# Predictions of a model fitted to DFT for materials that may not exist (not calculations)

ML-HSE06 on a learned potential's paths predicts that Nᵢ diffusion in Si₃AsN₂ in Pm3̄m (path: the easiest) has a migration barrier of 1.26 eV.
ML-r²SCAN on a learned potential's paths gives O migration by the vacancy mechanism in GeO2 in P42/mnm (charge: -2, path: the easiest) a migration barrier of 1.76 eV.
ML-r²SCAN on a learned potential's paths gives migration of the Ca vacancy in Ca₄Ta₂O₉ in P3̄c1 (ion charge: 2, path: the easiest) a migration barrier of 0.98 eV.
ML-HSE06 on a learned potential's paths gives migration of the Cu vacancy in Cu₂MgSiSe₂S₂ in C2 (ion charge: 1, path: the easiest) a migration barrier of 0.81 eV.
ML-r²SCAN on a learned potential's paths gives Rhᵢ diffusion in Nb₂Rh₅GaB₂ in P4/mbm (path: the easiest) a migration barrier of 0.38 eV.
ML-HSE06 on a learned potential's paths gives Pbᵢ diffusion in PbSc₂S₄ in Cmcm (ion charge: 1, path: the easiest) a migration barrier of 0.56 eV.
ML-HSE06 on a learned potential's paths predicts that migration of the Rb vacancy in Rb₂GdYS₄ in R3̄m (ion charge: 1, path: the easiest) has a migration barrier of 0.64 eV.
ML-r²SCAN on a learned potential's paths predicts that migration of the B vacancy in oP10-chromium tetraboride (path: the easiest) has a migration barrier of 1.22 eV.
ML-r²SCAN+rVV10 on a learned potential's paths gives Mg migration by the vacancy mechanism in MgCaTe2 in R3m (charge: 2, path: the easiest) a migration barrier of 0.80 eV.
ML-HSE06 on a learned potential's paths predicts that F migration by the vacancy mechanism in K4Mn3Ga5F28 in Cccm (charge: -1, path: the easiest) has a migration barrier of 0.36 eV.
ML-r²SCAN on a learned potential's paths gives Sc migration by the vacancy mechanism in ScSb5O14 in P-1 (charge: 2, path: the easiest) a migration barrier of 3.36 eV.
ML-HSE06 on a learned potential's paths predicts that migration of the Sc vacancy in ScAl₉N₁₀ in P3m1 (ion charge: 3, path: the easiest) has a migration barrier of 1.92 eV.
ML-HSE06 on a learned potential's paths predicts that migration of the Ag vacancy in AgAlTeS in I2₁2₁2₁ (ion charge: 1, path: the easiest) has a migration barrier of 0.32 eV.
ML-r²SCAN+rVV10 on a learned potential's paths predicts that Sᵢ diffusion in ReTeS in F4̄3m (path: the easiest) has a migration barrier of 0.62 eV.
ML-r²SCAN on a learned potential's paths gives migration of the Ag vacancy in Y₂AgO₂ in C2/m (path: the easiest) a migration barrier of 0.45 eV.
ML-HSE06 on a learned potential's paths gives migration of the Ta vacancy in Cs₃TaP₈ in I4/mcm (ion charge: 2, path: the easiest) a migration barrier of 1.80 eV.
ML-HSE06 on a learned potential's paths gives Ba migration by the vacancy mechanism in Ba4Bi2O in I4/mmm (charge: 2, path: the easiest) a migration barrier of 0.75 eV.
ML-HSE06 on a learned potential's paths gives migration of the Pr vacancy in PrPaO₄ in I4₁/amd (ion charge: 2, path: the easiest) a migration barrier of 3.16 eV.
ML-r²SCAN on a learned potential's paths gives Baᵢ diffusion in cubic perovskite barium hafnium sulfide (ion charge: 2, path: the easiest) a migration barrier of 0.96 eV.
ML-r²SCAN on a learned potential's paths gives Geᵢ diffusion in scandium digermanide in Fd3̄m (path: the easiest) a migration barrier of 0.09 eV.
ML-HSE06 on a learned potential's paths gives migration of the Cu vacancy in copper indium oxide in R3̄m (ion charge: 1, path: the easiest) a migration barrier of 1.01 eV.
ML-r²SCAN on a learned potential's paths predicts that migration of the Tb vacancy in TbNb₆Sn₆ in P6/mmm (path: the easiest) has a migration barrier of 2.82 eV.
ML-r²SCAN on a learned potential's paths gives migration of the Se vacancy in BiGaSeO₆ in P3̄1c (ion charge: 3, path: the easiest) a migration barrier of 2.68 eV.
ML-HSE06 on a learned potential's paths predicts that migration of the Ca vacancy in CaSb₂F₁₂ in P1̄ (ion charge: 2, path: the easiest) has a migration barrier of 1.71 eV.